Calculated results with some random noise added

Task: estimate the approximate HSE06 result for the Na_Ca-V_F pair in CaF2 in Fm-3m.
Answer: binding energy (positive if they attract) (between neutral defects) 6.85 eV

Q: What does approximate HSE06 give for the 1NN complex of a vacancy left by a missing As atom with the B-on-Ga substitution in zinc-blende GaAs (remark: B_Ga–v_As can rearrange into a lower defect; v_As can rearrange into a lower defect)?
A: The binding energy (positive if they attract) (B_Ga(0) + v_As(+1) → B_Ga–v_As(+1)) is -0.26 eV.

Task: estimate the approximate HSE06 result for the nearest-neighbour configuration of substitutional In on the Ge site and the Al-on-Ge substitution in diamond-cubic Ge.
Answer: binding energy (positive if they attract) (between neutral defects) -0.49 eV

Q: What does approximate HSE06 give for a nearest-neighbor pair of a hydrogen atom at an interstitial site and a vacancy on the silicon site in zircon-type ZrSiO4 (remark: the host may rearrange around v_Si–H_i(+1); v_Si(0) can rearrange into a lower defect; the host may rearrange around v_Si(0); v_Si can rearrange into a lower defect)?
A: The defect-pair binding energy for v_Si(0) + H_i(+1) → v_Si–H_i(+1) is 1.92 eV.

Q: What does approximate HSE06 give for Zn substituting for Sn paired with Zn replacing a Sn atom in rutile SnO2 in P42/mnm?
A: The binding energy (positive if they attract) (Zn_Sn(-2) + Zn_Sn(-1) → Zn_Sn–Zn_Sn(-3)) is 0.16 eV.

Task: estimate the approximate HSE06 result for the Ga_Zr-Ta_Zr complex in monoclinic ZrO2.
Answer: binding energy for Ga_Zr(0) + Ta_Zr(+1) → Ga_Zr–Ta_Zr(+1) 0.36 eV

Task: estimate the approximate HSE06 result for La on Hf's site next to Ta on Hf's site in polar orthorhombic HfO2 (remark: some electrons of La_Hf–Ta_Hf(-6) may be the host's own; La_Hf–Ta_Hf(-6) may not be converged; some electrons of Ta_Hf(-5) may be the host's own; Ta_Hf(-5) may not be converged).
Answer: binding energy with the Fermi level at the conduction band's bottom -0.14 eV

Q: What does approximate HSE06 give for the N monovacancy as a nearest neighbour of a single O atom replacing N in wurtzite AlN?
A: The pair binding energy at total charge 0 is 1.14 eV.

Q: What does approximate HSE06 give for Al on Si's site next to interstitial H in silicon?
A: The binding energy of the 0 complex is 1.12 eV.

Task: estimate the approximate HSE06 result for the 1NN complex of the Zr vacancy with Ta on the Hf sublattice in HfZrO4 in Pc (an ordered alloy) (remark: some electrons of Ta_Hf–v_Zr(-7) may be the host's own; Ta_Hf–v_Zr(-7) may not be converged; Ta_Hf–v_Zr can rearrange into a lower defect; some electrons of Ta_Hf(-3) may be the host's own; v_Zr can rearrange into a lower defect).
Answer: binding energy (positive if they attract) (Ta_Hf(-3) + v_Zr(-4) → Ta_Hf–v_Zr(-7)) -1.24 eV

Task: estimate the approximate HSE06 result for the Cl_C-V_C pair in 4H-SiC (remark: Cl_C–v_C(+1) has rearranged away from the named sites).
Answer: binding energy when E_F lies at mid-gap 1.69 eV

Q: What does approximate HSE06 give for the first-neighbour pair formed by one Be atom in place of a host Ga atom and Sn substituting for Ga in β-Ga2O3?
A: The fixed-charge binding energy for Be_Ga(0) + Sn_Ga(+1) → Be_Ga–Sn_Ga(+1) is 0.47 eV.